Calculated results with some random noise added

compound; symmetry; system; method; remark; result
wurtzite GaN; -; Cd occupying one Ga site paired with a vacancy left by a missing Ga atom at nearest-neighbour distance; approximate HSE06; "Cd_Ga–v_Ga(+2) can rearrange into a lower defect; the host may rearrange around Cd_Ga–v_Ga(+2); Cd_Ga–v_Ga(+1) can rearrange into a lower defect; the host may rearrange around Cd_Ga–v_Ga(+1); Cd_Ga–v_Ga can rearrange into a lower defect"; ε(+2/+1) referenced to the valence band edge 0.53 eV
4H-SiC; -; complex of Sc substituting for Si and a C atom at an interstitial site; approximate HSE06; -; -1/-2 transition level relative to the CBM (downward) 0.32 eV
HfO2; P21/c; N substituting O and migrating via a O vacancy [-1], monoclinic; approximate r2SCAN; -; energy barrier for diffusion (excluding formation) (along [0 1 0]) 3.32 eV
w-AlN; -; O_N substitution next to a vacant N site; approximate HSE06; O_N–v_N(+4) may not be converged; energy gain upon O_N(+1) + v_N(+3) → O_N–v_N(+4) -1.74 eV
HfZrO4; Pc; nearest-neighbor pair of Mg on the Hf site and La replacing a Zr atom, an ordered alloy; approximate HSE06; "the host may rearrange around La_Zr–Mg_Hf(-1); the host may rearrange around Mg_Hf(0)"; stabilization energy of the pair in La_Zr(-1) + Mg_Hf(0) → La_Zr–Mg_Hf(-1) 1.03 eV
InGaZnO4; P2/m; substitutional nitrogen on the oxygen sublattice paired with a gallium vacancy, an ordered alloy; approximate HSE06; "the host may rearrange around N_O–v_Ga(0); the host may rearrange around v_Ga(0); v_Ga can rearrange into a lower defect"; binding energy (attraction positive) for N_O(0) + v_Ga(0) → N_O–v_Ga(0) 3.25 eV
MgO; Fm-3m; Al_Mg-V_Mg complex; approximate HSE06; -; ε(+2/+1) referenced to the valence band edge 0.34 eV
m-ZrO2; -; substitutional carbon on the oxygen sublattice paired with a fluorine atom occupying an oxygen site; approximate HSE06; -; reaction energy gain for C_O(-2) + F_O(+1) → C_O–F_O(-1) 1.03 eV
germanium; -; complex of Bi at a site normally held by Ge and one B atom in place of a host Ge atom at nearest-neighbour separation; approximate HSE06; -; binding energy at E_F = the conduction band's bottom 0.34 eV
In2O3; Ia-3; Au(i), q = +1, bixbyite; approximate r2SCAN; -; hopping barrier for long-range diffusion (in all three dimensions) 1.14 eV
zinc-blende AlAs; -; first-neighbour pair formed by Si occupying one Al site and the As monovacancy; approximate HSE06; Si_Al–v_As can rearrange into a lower defect; neutral complex dissociation energy 1.54 eV
zinc-blende CdTe; -; Na on the Cd site paired with a Na atom occupying a Cd site; approximate HSE06; a lower state of Na_Cd–Na_Cd(0) may be missing; transition level above valence band (0/-2) 0.54 eV
cubic Y2O3; -; Hf_Y-N_O complex; approximate HSE06; -; binding energy with the Fermi level at mid-gap 0.7 eV
alpha-quartz SiO2; P3221; nearest-neighbour configuration of an extra Cu atom between lattice sites and one Hf atom in place of a host Si atom; approximate HSE06; -; binding energy evaluated at mid-gap 0.06 eV
2H-MoS2; P63/mmc; P_S-V_S pair; approximate HSE06; -; binding energy in the neutral charge state 0.25 eV
YOF; R-3m; -2 state of Y-site Ti with an adjacent Y vacancy, rhombohedral; approximate r2SCAN; "In r2SCAN the search met a form with two or more host atoms on other elements' sites, 2.3 eV under the path's top; The lowest form's or the saddle's largest moves, in the smaller cell and then in HSE06, add up to over 0.8 Å, so HSE06's value is less sure"; energy barrier for diffusion (excluding formation) (within the (0 0 1) plane) 3.79 eV